Neural-network predictions for possibly hypothetical materials:

ML-r2SCAN with HSE06 band edges run on Li₂Pt(BrO₃)₆ in #143, interstitial Pt (remark: further charges may be stable) finished: transition level above valence band (+1/0) = 2.6 eV
ML-r2SCAN with HSE06 band edges run on CaCu2S2 in P-3m1, interstitial H (remark: further charges may be stable) finished: transition level above valence band (+1/0) = 0.9 eV